| Crystal | Space group | Method | Energy of formation [eV/atom] |
|---|---|---|---|
| cubic SrPtSi2 | Pm-3m, cubic | ML-DFT (r2SCAN) | -0.68 |
| AcFe3O6 | C2/c | ML-r2SCAN+U+rVV10 | -2.24 |
| cubic Ba2MnO4 | Fd-3m, cubic | ML-r2SCAN+U | -2.47 |
| tetragonal Bi3(O2)(AsO4)3 | I4_1/acd, tetragonal | ML-DFT (r2SCAN) | -1.16 |
| orthorhombic CoPd2Cu | Pmmm, orthorhombic | ML-DFT (r2SCAN) | -0.02 |
| triclinic Ag5Au3S4 | P1, triclinic | ML-DFT (r2SCAN) | -0.11 |
| C10H11F5N2Tc | P21/m | ML-r2SCAN+rVV10 | -0.56 |
| tetragonal PdSnAs | I4mm, tetragonal | ML-r2SCAN+rVV10 | -0.23 |